These calculated values have been blurred a little, so none is exact

1. alpha-quartz SiO2 [P3221], Hf_Si-Sn_Si complex: approximate HSE06 thermodynamic charge transition level (+1/0) from the valence band 0.62 eV
2. monoclinic HfO2 [P21/c], Ba substituting for Hf and substitutional N on the O site side by side: approximate HSE06 +2/-1 thermodynamic level (from VBM) 2.59 eV
3. hafnon, HfSiO4, La on Hf's site: approximate HSE06 location of ε(0/-1) above the valence band edge 0.37 eV
4. diamond cubic Si, C_i-C_i pair: approximate HSE06 (remark: at or just beyond a band edge in HSE06) +1/0 ionization level above the VBM 0.07 eV
5. α-Al2O3, Cl replacing an O atom next to Ge on the Al site: approximate HSE06 transition level above valence band (0/-1) 6.71 eV
6. bulk hexagonal BN, complex of Si replacing a B atom and a Si_B substitution: approximate HSE06 +2/+1 charge-state transition energy above the VBM 2.18 eV
7. wurtzite AlN [P63mc], nearest-neighbour configuration of the H interstitial and Hf at a site normally held by Al: approximate HSE06 thermodynamic 0/-1 level above the valence band 5.41 eV
8. wurtzite GaN [P63mc], gallium vacancy next to interstitial hydrogen: approximate HSE06 -1/-2 level, VBM-referenced 2.03 eV
9. monoclinic Ga2O3, vacancy of Ga next to interstitial H: approximate HSE06 (remark: the host may rearrange around v_Ga–H_i(+1); v_Ga–H_i can rearrange into a lower defect) ε(+1/-1) referenced to the valence band edge 1.6 eV
10. wurtzite ZnO [P63mc], 1NN complex of the F-on-O substitution with the Si_Zn substitutional defect: approximate HSE06 (remark: F_O–Si_Zn(+1) has rearranged away from the named sites; at or just beyond a band edge in HSE06) +3/+1 level, VBM-referenced 2.75 eV
11. zinc-blende ZnS, S vacancy paired with an extra, interstitial H atom: approximate HSE06 transition level above valence band (+1/-1) 2.15 eV
12. diamond, nearest-neighbor pair of interstitial C and Be replacing a C atom: approximate HSE06 (remark: Be_C–C_i(+2) has rearranged away from the named sites; Be_C–C_i(0) has rearranged away from the named sites) +2/0 ionization level above the VBM 2.86 eV
13. 2H-MoS2, substitutional O on the S site and Re at a site normally held by Mo side by side: approximate HSE06 (remark: at or just beyond a band edge in HSE06) 0/-1 charge-state transition energy above the VBM 2.3 eV
14. HfZrO4 [Pc], Mg in place of one Hf atom paired with a H_i interstitial, an ordered alloy: approximate HSE06 transition level above valence band (-1/-3) 4.38 eV
15. m-ZrO2, Hf atom occupying a Zr site next to interstitial O: approximate HSE06 transition level above valence band (+2/0) 1.28 eV